Machine-learning estimates, not calculations

compound  space group  system  functional  migration barrier [eV]
WC-type tantalum(III) nitride  -  v_Ta-mediated H_Ta diffusion  estimated r2SCAN  2.7
monoclinic hafnium(IV) oxide  -  interstitial Ru diffusion, q = +3  ML-HSE06  3.55
gallium monoarsenide  -  vacancy-mediated bromine diffusion on the arsenic sublattice, q = -1  ML-predicted r2SCAN  2.79
elemental silicon  -  interstitial Sc diffusion, q = +3  ML-predicted HSE06  1.48
ordered zinc-blende InGaAs2  -  interstitial Hf diffusion, q = +1  ML-estimated r2SCAN  1.19
rutile titanium(IV) oxide  -  v_Ti-mediated Fe_Ti diffusion, q = -4  ML-r2SCAN  1.73
CdTe  F-43m  Be migration by the interstitial mechanism, zinc-blende, charge +2  ML-estimated r2SCAN  0.66
zinc monoxide  -  interstitial Zr diffusion, q = +2  ML-HSE06  1.2
tetragonal zirconium(IV) oxide  -  interstitial Ni diffusion, q = +1  ML-r2SCAN  1.61
rutile tin(IV) oxide  -  interstitial W diffusion, q = +1  ML-predicted r2SCAN  1.35
Ga2O3  C2/m  B migration by the interstitial mechanism, β-phase, charge -1  ML-r2SCAN  1.61
gallium(III) antimonide  -  interstitial Pd diffusion, q = +2  surrogate HSE06  0.62
rhombohedral lithium metatantalate  -  interstitial In diffusion, q = +1  ML-r2SCAN  1.2
gallium mononitride  -  interstitial Bi diffusion, q = -1  ML-HSE06  1.38
CaF2  Fm-3m  Sb migration by the interstitial mechanism, fluorite-type, charge -1  ML-predicted r2SCAN  0.72
molybdenum  -  v_Mo-mediated Cd_Mo diffusion  ML-predicted r2SCAN  1.57
zinc-blende ZnS  -  v_Zn-mediated Ta_Zn diffusion, q = -2  surrogate r2SCAN  1.55
aluminium nitride  -  interstitial Mg diffusion, q = 0  ML-predicted r2SCAN  1.24
SiC  F-43m  Cr migration by the interstitial mechanism, 3C, charge +3  ML-HSE06  2.92
rutile germanium(IV) oxide  -  interstitial S diffusion, q = -2  estimated r2SCAN  0.62
SrTiO3  I4/mcm  F migration by the vacancy mechanism, tetragonal, on O's site, paired with a vacancy of O, charge +1  ML-predicted r2SCAN  1.86
zircon-type hafnium(IV) silicate  -  interstitial Ta diffusion, q = +1  ML-estimated r2SCAN  0.72
bixbyite yttrium sesquioxide  -  interstitial Si diffusion, q = +2  estimated r2SCAN  1.8
LaAlO3  R-3c  Ni migration by the interstitial mechanism, rhombohedral, charge 0  ML-HSE06  1.21